Within ML-r2SCAN+rVV10 and r2SCAN, Hg2MgS3 (Cmc2_1, no. 36) is found to have a ν of the strongest IR band of 284 cm^-1.
Within ML-r2SCAN and HSE06, GaTlLi2O4 (I-42m, no. 121) is found to have a ν of the strongest IR band of 489 cm^-1.
Zn3Cs2Se4 (Ibam, no. 72) was studied in ML-r2SCAN+rVV10 and r2SCAN, where its ν of the strongest IR band equals 173 cm^-1.
La3AlS6 (Cmc21) was studied in ML-DFT-r2SCAN, where its ν of the strongest IR band equals 280 cm^-1.